Machine-learning estimates, not calculations

estimated DFT-HSE06 predicts that the Cl-Ga pair (Cl_{i}–Ga_{Si}) in Si has a complex binding energy (energy cost of separating the pair) for EF at the VBM of 0.76 eV.
surrogate DFT-HSE06 gives the Y-As pair (Y_{Ga}–As_{Ga}) in β-Ga2O3 a complex binding energy (energy cost of separating the pair) for neutral defects of 0.17 eV.
ML-DFT-HSE06 gives the Hf-Be pair (Hf_{Al}–Be_{Al}) in alpha-Al2O3 a complex binding energy (energy cost of separating the pair) for EF at midgap of 0.83 eV.
ML-estimated DFT-HSE06 gives Ge diffusing interstitially in WS2 (P6_3/mmc, No. 194) (bulk 2H, q = +1) a migration barrier of 1.22 eV.
ML-DFT-HSE06 gives the Lu-As pair (Lu_{Zr}–As_{O}) in ordered Hf0.5Zr0.5O2 (Pc, No. 7) (alloy in an ordered configuration) (remark: shallow levels aren't counted) a trap level Et − Ev (4+/2+) of 1.95 eV.
surrogate DFT-HSE06 predicts that the Cu-Al pair (Cu_{i}–Al_{Si}) in beta-SiC has a complex binding energy (energy cost of separating the pair) for (Al_{Si}-Cu_{i})[0] from Al_{Si}[-] + Cu_{i}[+] of 0.87 eV.
ML-predicted DFT-HSE06 gives the N-O pair (N_{i}–O_{Ge}) in Ge a complex binding energy (energy cost of separating the pair) for neutral defects of 1.9 eV.
ML-DFT-HSE06 predicts that the Fe-Mn pair (Fe_{i}–Mn_{Ga}) in GaN has a complex binding energy (energy cost of separating the pair) for EF at midgap of 1.26 eV.
surrogate DFT-HSE06 predicts that the F-Fe pair (F_{i}–Fe_{Ga}) in GaAs (remark: shallow levels aren't counted) has a trap level Et − Ev (+/0) of 0.02 eV.
ML-predicted DFT-HSE06 gives the Mn-N pair (Mn_{i}–N_{O}) in rutile SnO2 (P4_2/mnm, No. 136) (remark: shallow levels aren't counted) a trap depth Ec − Et (4+/3+) of 2.64 eV.
surrogate DFT-HSE06 gives Ba on Zr's site next to In on Zr's site in monoclinic ZrO2 (P21/c) a complex binding energy (energy cost of separating the pair) for (Ba_{Zr}-In_{Zr})[3-] from Ba_{Zr}[2-] + In_{Zr}[-] of -0.1 eV.
ML-predicted DFT-r2SCAN gives H migration by the interstitial mechanism in LiTaO3 (R3c) (rhombohedral, charge -1) a migration barrier of 0.74 eV.